Within ML-r2SCAN+rVV10, (Nb2O5)0.198(ZrO2)0.383(TiO2)0.287(HfO2)0.132 glass (remark: a learned potential made the glass) is found to have an elastic modulus (E) of 112 GPa.

Within ML-r2SCAN+rVV10, Si20C54H26 glass (at.%, ρ = 2.309 g/cm³) (remark: a learned potential made the glass) is found to have an elastic modulus (E) of 176 GPa.

amorphous Zr57N18Ta16W9 was studied in ML-r2SCAN (remark: a learned potential made the glass; the modulus is about 15% above a fully relaxed glass's), where its elastic modulus (E) equals 122 GPa.

amorphous N61B39 at 2.513 g/cm³ was studied in ML-r2SCAN+rVV10 (remark: a learned potential made the glass), where its elastic modulus (E) equals 246 GPa.

Within ML-r2SCAN+rVV10, amorphous Ge24Sb25Se51 (remark: a learned potential made the glass) is found to have an elastic modulus (E) of 23 GPa.

Within ML-r2SCAN+rVV10, amorphous Ti52Al26Si22 oxide (remark: a learned potential made the glass) is found to have an elastic modulus (E) of 108 GPa.

Within ML-r2SCAN+rVV10, Si0.68Bi0.32O0.455N0.923 glass (remark: a learned potential made the glass) is found to have an elastic modulus (E) of 121 GPa.

Within ML-r2SCAN+rVV10, Si37C10N53 glass (at.%, ρ = 2.894 g/cm³) (remark: a learned potential made the glass) is found to have an elastic modulus (E) of 260 GPa.